formula & theory & remark & density [g/cm³] \\
\hline
non-crystalline 40.5In$_2$O$_3$-39.6Ga$_2$O$_3$-19.8ZrO$_2$ (mol%) & ML-r2SCAN+rVV10 & a learned potential made the glass & 6.04 \\